ML-r2SCAN+rVV10 predicts that non-crystalline 19.2Ta₂O₅-35.8SiO₂-31.8HfO₂-13.2Al₂O₃ (mol%) (remark: a learned potential made the glass) has a Young's modulus E of 95 GPa.
ML-r2SCAN+rVV10 predicts that amorphous Si85Al12Zn3 oxide (remark: a learned potential made the glass) has a Young's modulus E of 69 GPa.
ML-r2SCAN+rVV10 predicts that amorphous Hf73Si24Zr3 oxide (remark: a learned potential made the glass) has a Young's modulus E of 125 GPa.
ML-r2SCAN+rVV10 predicts that non-crystalline 73.9Al₂O₃-26.1GeO₂ (mol%) (remark: a learned potential made the glass) has a Young's modulus E of 153 GPa.
ML-r2SCAN+rVV10 gives non-crystalline 86.4HfO₂-7.4Lu₂O₃-6.2Al₂O₃ (mol%) (remark: a learned potential made the glass) a Young's modulus E of 147 GPa.
ML-r2SCAN+rVV10 gives non-crystalline 49SiO₂-34HfO₂-17MgO (mol%) (remark: a learned potential made the glass) a Young's modulus E of 97 GPa.
ML-r2SCAN meta-GGA predicts that a-Mo₆₀Ti₂₆Al₁₄ (remark: a learned potential made the glass; the modulus is about 15% above a fully relaxed glass's) has a Young's modulus E of 140 GPa.
ML-r2SCAN+rVV10 predicts that amorphous Ni69Mg31 oxynitride with 46% N (remark: a learned potential made the glass) has a Young's modulus E of 112 GPa.
ML-r2SCAN+rVV10 predicts that non-crystalline Si₀.₇₁Zr₀.₂₉O₁.₁₉₅N₀.₅₃₇ (remark: a learned potential made the glass) has a Young's modulus E of 117 GPa.
ML-r2SCAN+rVV10 gives non-crystalline Ge₁₃Se₅₃Te₃₄ (remark: a learned potential made the glass) a Young's modulus E of 15.8 GPa.
ML-r2SCAN+rVV10 predicts that amorphous Ti46Zr38Fe16 oxide (remark: a learned potential made the glass) has a Young's modulus E of 125 GPa.
ML-r2SCAN+rVV10 predicts that non-crystalline 58SiO₂-42TiO₂ (mol%) (remark: a learned potential made the glass) has a Young's modulus E of 68 GPa.
ML-r2SCAN+rVV10 predicts that amorphous C85Co11H4 at 3.199 g/cm³ (remark: a learned potential made the glass) has a Young's modulus E of 644 GPa.
ML-r2SCAN meta-GGA predicts that a-Zr₆₅Fe₁₆B₁₉ (remark: a learned potential made the glass; the modulus is about 15% above a fully relaxed glass's) has a Young's modulus E of 89 GPa.
ML-r2SCAN meta-GGA predicts that a-Co₅₉B₂₆W₁₅ (remark: a learned potential made the glass; the modulus is about 15% above a fully relaxed glass's) has a Young's modulus E of 216 GPa.
ML-r2SCAN+rVV10 predicts that non-crystalline Si₀.₉₃Ti₀.₀₇O₀.₂₈₆N₁.₁₄₃ (remark: a learned potential made the glass) has a Young's modulus E of 215 GPa.
ML-r2SCAN+rVV10 predicts that amorphous Ge62Se38 (remark: a learned potential made the glass) has a Young's modulus E of 44.4 GPa.
ML-r2SCAN+rVV10 predicts that non-crystalline Si₃₃Ge₁₂Ga₂₄Se₃₁ (remark: a learned potential made the glass) has a Young's modulus E of 68 GPa.
ML-r2SCAN meta-GGA predicts that a-Fe₅₇Co₂₀B₂₃ (remark: a learned potential made the glass; the modulus is about 15% above a fully relaxed glass's) has a Young's modulus E of 185 GPa.
ML-r2SCAN meta-GGA gives non-crystalline Ta₄₆Cu₃₄N₂₀ (remark: a learned potential made the glass; the modulus is about 15% above a fully relaxed glass's) a Young's modulus E of 158 GPa.
ML-r2SCAN+rVV10 predicts that amorphous Ta90Co10 oxide (remark: a learned potential made the glass) has a Young's modulus E of 93 GPa.
ML-r2SCAN+rVV10 predicts that non-crystalline 53.8SiO₂-25B₂O₃-21.2CaO (mol%) (remark: a learned potential made the glass) has a Young's modulus E of 52.3 GPa.
ML-r2SCAN+rVV10 gives amorphous Ta63Hf22La15 oxide (remark: a learned potential made the glass) a Young's modulus E of 98 GPa.
ML-r2SCAN+rVV10 gives non-crystalline 57.6WO₃-17.6Sc₂O₃-24.7HfO₂ (mol%) (remark: a learned potential made the glass) a Young's modulus E of 66 GPa.